compound	space group	system	theory	remark	result
Ta2C(0001) (anti-CdI2 structure) with a V(110) overlayer	-	-	ML-r²SCAN+rVV10	this method failed a lab check	interfacial cleavage energy 5.54 J/m2
InGaAs (12.5% In)/SiSn (3.125% Sn), strained to ZnSe (001)	-	-	ML-HSE06+SOC	this method failed a lab check	conduction band offset (Si0.96875Sn0.03125 relative to In0.125Ga0.875As) -0.36 eV
BeO(11−20) (wurtzite structure) with a Ti(0001) overlayer	-	-	ML-r²SCAN+rVV10 with HSE06 band edges	-	n-SBH 4.50 eV
Y8As4PSe3	R-3m, rhombohedral	-	ML-r²SCAN	-	shear modulus 56 GPa
Ni5C2O3	Pmn21, orthorhombic	-	ML-r²SCAN	-	predicted electronic band gap 0.00 eV
ScBiTe3	R3m, rhombohedral	Sb incorporated on the Bi sublattice (Sb_Bi)	ML-HSE	further charges may be stable	acceptor ionization energy (-1/0) 0.86 eV
La	P63/mmc, hexagonal	Sc in dilute solid solution	ML-r²SCAN	-	enthalpy of solution from the pure element 0.28 eV
Ir3Si4(100) (Pnma) deposited on Na3Sb(0001) (P63/mmc)	-	-	ML-r²SCAN+rVV10 with HSE06 band edges	this method failed a lab check	n-SBH -0.06 eV
PaSr2TlO6	C2/m, monoclinic	-	ML-r²SCAN	-	electron band mass 0.99 mₑ
NaDyS2	R-3m	temperature: 300	ML-r²SCAN	-	mean κ_lat at room temperature with no phonon–isotope scattering (r2SCAN phonon BTE) 4.2 W/m-K
GaFrH3	P21/c, monoclinic	neutral Ga-site vacancy (V_Ga), gallium chemical potential at its upper limit	ML-r²SCAN	-	formation energy E_f 1.61 eV
CsMg15O8Nb8	C2, monoclinic	-	ML-r²SCAN	-	K0 76 GPa
CoLa3Te	P2221, orthorhombic	-	ML-HSE	-	predicted electronic band gap 0.00 eV
TiB(101) (FeB structure) with a Sb(0001) overlayer	-	-	ML-r²SCAN+rVV10	this method failed a lab check	interfacial cleavage energy 1.59 J/m2
C9H20N2O4	P21, monoclinic	-	ML-r²SCAN+rVV10	-	mh* 11.0 mₑ
Al4V9Te8Rh6	Pmmn, orthorhombic	-	ML-r²SCAN+rVV10, quasi-harmonic to first order	-	direction-averaged linear expansion coefficient αL(300 K) computed with the r2SCAN functional 9.5 ppm/°C
B4GeO8	C2/m, monoclinic	-	ML-r²SCAN	-	average linear thermal expansion coefficient at room temperature 4.0 ppm/°C
Ge4Ir5Pb2O11	R3m, rhombohedral	-	ML-r²SCAN	-	predicted electronic band gap 0.00 eV
Pd4TaMg4	Pmmm, orthorhombic	-	ML-r²SCAN	-	room-temperature resistivity 16.0 μΩ-cm
LaRu2(100) (Fd-3m) grown on AlGaAs2(100) (P-4m2) [zincblende (110)]	-	-	ML-r²SCAN+rVV10	this method failed a lab check	work of separation (WoS) 2.44 J/m2
Al9Mg7Sr2BaKN16	P1, triclinic	-	ML-DD-r²SCANH with spin-orbit coupling	-	predicted electronic band gap 4.50 eV
NbGaO4	P21/m, monoclinic	O self-interstitial (O_i)	ML-r²SCAN with HSE06 band edges	further charges may be stable	(0/+1) level relative to the valence band maximum 1.70 eV
V2TmLi2HO7	R32, rhombohedral	neutral O-site vacancy (v_O), oxygen chemical potential at its upper limit	ML-r²SCAN	-	formation energy E_f 5.03 eV
Sc5SbTe5	Cm	(11-2) surface	ML-r²SCAN	-	WF 3.71 eV